Learned estimates of DFT results for possibly hypothetical materials (not first-principles results).

Formula	Space group	Case	Functional	Remark	Result
interface between YRh and InAs (110)	-	-	ML-DFT-r2SCAN	-	interface energy E_int -0.4 J/m2
CdCoF4	I41/a	-	ML-r²SCAN+U and HSE06	-	optical permittivity ε_opt 2.5
TiAl (101)/trigonal boria-structured B2O3 (01−11)	-	-	ML-r²SCAN+rVV10 with HSE06 band edges	-	electron injection barrier 3.1 eV
Ir1 Mg1 Ni1 Sn1	F-43m	-	ML-DFT-r2SCAN	-	bulk modulus B 159 GPa
Mn1 Na2 Te2	Ibam	-	ML-r²SCAN+rVV10	-	conduction-band effective mass 2.2 m₀
Ni3CrS4	P-43m	(331) surface	an ML model of the study of adsorption in HSE06 (starting from r²SCAN's structures)	-	CH3 adsorption energy (HSE06) 0.6 eV
Ag1 Ba8 P5	P31m	vacancy-mediated P self-diffusion, path: the easiest	ML-HSE06 on a learned potential's paths	-	diffusion energy barrier 1.3 eV
Ag1 Ba1 Nb1	P6_3/mmc	vacancy-mediated Ba self-diffusion, path: the easiest	ML-r²SCAN+rVV10 on a learned potential's paths	-	diffusion energy barrier 0.5 eV
Ca8 N3 P2	C2/m	-	ML-DFT-r2SCAN	-	bulk modulus B 52 GPa
H1 Hf1 N1	F-43m	-	ML-DFT-r2SCAN	-	formation energy -1.3 eV per atom
glassy SiAlPBON (17.4 at.% Si, 13.3 at.% Al, 3.7 at.% P, 2.6 at.% B, 52.9 at.% O and 10.1 at.% N)	-	-	ML-DFT-r2SCAN	a learned potential made the glass	static dielectric constant ε_0 5.7
Ga2 Nd1 Zr2	I4/mmm	-	ML-DFT-r2SCAN	-	resistivity ρ at 300 K 50 μΩ·cm